Surrogate-model predictions for known or invented materials (not calculations).

Formula & Space group & Functional & Reflectance at the dip [%] \\
\hline
La$_{2}$Mg$_{4}$ZnGa$_{3}$ & No. 115 & ML-DFT (r2SCAN) & 52.3 \\
Rh$_{3}$NpSnS$_{2}$ & No. 166 & ML-DFT (r2SCAN) & 39.8 \\
InTaWAsSe$_{2}$ & No. 156 & ML-r2SCAN+rVV10 & 36.0 \\
Y5SnSe4 & Immm & ML-DFT (r2SCAN) & 24.0 \\
TaSiRh & No. 194 & ML-DFT (r2SCAN) & 48.8 \\
Y$_{4}$AgSe$_{2}$S & No. 10 & ML-r2SCAN+rVV10 & 27.0 \\
ScGe8Au6 & R-3 & ML-DFT (r2SCAN) & 60.6 \\
Gd$_{2}$CuIrPd$_{2}$ & No. 166 & ML-DFT (r2SCAN) & 52.8 \\